Rough figures, taken from calculations and perturbed at random.

Approximate HSE06 predicts the metastable (4+/3+) CTL below the CBM for Li on Ga's site next to N on O's site in beta-Ga2O3 (C2/m) to be 3.85 eV.
The approximate HSE06 functional places the metastable (4+/3+) CTL below the CBM for a defect pair of a substitutional sulfur impurity at the oxygen site and a substitutional magnesium impurity at the gallium site (S_{O}–Mg_{Ga}) in monoclinic gallium oxide at 3.9 eV.
The short answer is that the approximate HSE06 metastable (0/-) CTL below the CBM for a defect pair of a substitutional tantalum impurity at the zirconium site and a substitutional carbon impurity at the oxygen site (Ta_{Zr}–C_{O}) in monoclinic zirconia is about 3.09 eV.
For a defect pair of a substitutional titanium impurity at the hafnium site and a substitutional nitrogen impurity at the oxygen site (Ti_{Hf}–N_{O}) in hafnium oxide (#29), the metastable (+/0) CTL below the CBM at the approximate HSE06 level of theory is about 3.76 eV.
Approximate HSE06 | a defect pair of hydrogen in an interstitial position and a substitutional nitrogen impurity at the oxygen site (H_{i}–N_{O}) in hexagonal lanthanum oxide (#164) (remark: N_O–H_i(+5) may not be converged) | metastable (5+/4+) CTL below the CBM | about 3.70 eV
Within approximate HSE06, the metastable (5+/4+) CTL below the CBM for a defect pair of a substitutional lithium impurity at the gallium site and a substitutional carbon impurity at the nitrogen site (Li_{Ga}–C_{N}) in wurtzite gallium nitride (remark: C_N–Li_Ga(+5) can rearrange into a lower defect; C_N–Li_Ga(+5) may not be converged; C_N–Li_Ga can rearrange into a lower defect) comes to about 3.1 eV.
